Estimates, from a fitted model

Columns: ML-estimated bulk modulus B [GPa]; ML-estimated enthalpy of formation ΔH_f [eV per atom]
V₀.₄Ti₀.₆C₀.₉₉: 250 -0.81
Ga0.3Al0.7: 73 -0.03
BaH4MoO6 (C2/c): 32 -1.79
Ho₆O: 58 -0.92
Ba₂ZnSO₆: 90 -2.51
W₅SiP₂: 300 -0.26
ClO₄WY: 63 -2.78
CrTeBr: 20 -0.67